Every entry in this file is a machine-learned estimate of what the listed functional would return, not a calculated or measured result. Some random noise has been added.

With exchange and correlation described by ML-estimated r2SCAN+rVV10, the work of separation (relaxed, with the impurity staying on whichever surface gives the lower energy) for TiN (001) on YTaO4 (010) with nitrogen at an areal density of 2.5 nm^-2 where the two meet (remark: this method failed a lab check: a work of adhesion's change between two substrates) is 1.2 J/m2.
In the case of nitrogen on a host lattice site at the interface that Si (100) forms with ZrNi3 (relaxed from COD 1523228) (remark: an idealized interface), the dopant segregation energy (positive if the dopant prefers the semiconductor interior to every interface site) from ML-estimated DFT-r2SCAN is -2.5 eV.
If you need the binding energy (positive if they attract) (between neutral defects) for interstitial Na next to interstitial Pt in diamond-cubic Ge (Fd-3m), ML-estimated DFT-HSE06 gives 1.03 eV.
Q: What is the ML-estimated DFT-HSE06 capture energy (drop in energy on adding one neutral interstitial to the neutral cluster) for the N3V complex in diamond-cubic Ge (Fd-3m) with the Au_i defect attached? A: about 3.41 eV.
When Al on Ge's site next to Ba on Ge's site in diamond-cubic Ge (Fd-3m) is treated with ML-estimated DFT-HSE06, the binding energy (positive if they attract) (between neutral defects) is 1.0 eV.
